formula  symmetry  functional  absorption of a small sphere in water (700 to 1350 nm) [μm²/μm³]
rhombohedral Y3MgIr8  R3m  ML-DFT-r2SCAN  2.84
trigonal Mg3Au2Zn2P4  P-3m1  ML-DFT-r2SCAN  3.15
monoclinic ScRu4Sn  C2/m  ML-DFT-r2SCAN  2.99
tetragonal Sc5Mg4Au  P4/mmm  ML-DFT-r2SCAN  7.19
orthorhombic Ca2AuP  Amm2  ML-r2SCAN+rVV10  4.31
Y3Cd2Si4  C2/m  ML-DFT-r2SCAN  4.84
Nd6ZnSe5  Pm  ML-r2SCAN+rVV10  11.1
Al3Ni2Zr7  I212121  ML-DFT-r2SCAN  4.69